Calculated results with some random noise added

## alpha-alumina, complex formed by a germanium atom occupying an aluminum lattice site and a hafnium atom occupying an aluminum lattice site
approximate HSE06 results
remark: some electrons of Ge_Al–Hf_Al(-4) may be the host's own; Ge_Al–Hf_Al(-4) may not be converged; the host may rearrange around Ge_Al–Hf_Al(-4); some electrons of Ge_Al(-3) may be the host's own
complex binding energy for Ge_Al′′′ + Hf_Al′ -> (Ge_Al–Hf_Al)′′′′ (energy released on pairing): 1.62 eV

## wurtzite GaN (P63mc), B on Ga's site next to interstitial Ga
approximate HSE06 results
complex binding energy for neutral defects (energy released on pairing): 3.97 eV

## α-quartz SiO2 (P3221), F on O's site next to a vacancy of Si
approximate HSE06 results
remark: v_Si(-3) may not be converged
complex binding energy for F_O^{•} + Vac_Si′′′ -> (F_O–Vac_Si)′′ (energy released on pairing): 5.94 eV

## beta-gallium oxide, complex formed by an aluminum atom occupying a gallium lattice site and a sulfur atom occupying an oxygen lattice site
approximate HSE06 results
complex binding energy for Al_Ga^{×} + S_O^{×} -> (Al_Ga–S_O)^{×} (energy released on pairing): -0.12 eV

## 4H-silicon carbide (No. 186), complex formed by a nitrogen atom occupying a carbon lattice site and an oxygen interstitial defect
approximate HSE06 results
complex binding energy for neutral defects (energy released on pairing): 1.28 eV

## baddeleyite (zirconia), complex formed by a germanium atom occupying a zirconium lattice site and a nitrogen atom occupying an oxygen lattice site
approximate HSE06 results
complex binding energy for Ge_Zr^{×} + N_O^{••••} -> (Ge_Zr–N_O)^{••••} (energy released on pairing): 2.12 eV

## monoclinic HfO2 (P21/c), Sc on Hf's site next to interstitial Cu
approximate HSE06 results
complex binding energy for Sc_Hf′ + Cu_i^{•} -> (Sc_Hf–Cu_i)^{×} (energy released on pairing): 0.01 eV

## InGaZnO4 (P2/m), Sn on In's site next to a vacancy of Zn, an ordered alloy
approximate HSE06 results
remark: Sn_In–v_Zn can rearrange into a lower defect; the host may rearrange around v_Zn(0)
complex binding energy for neutral defects (energy released on pairing): 2.49 eV

## zincite (zinc oxide), complex formed by a silicon atom occupying a zinc lattice site and a vacant zinc site
approximate HSE06 results
complex binding energy for neutral defects (energy released on pairing): 5.22 eV

## bixbyite indium oxide (No. 206), complex formed by a zinc atom occupying an indium lattice site and a vacant indium site
approximate HSE06 results
complex binding energy for Zn_In′ + Vac_In^{×} -> (Zn_In–Vac_In)′ (energy released on pairing): 0.91 eV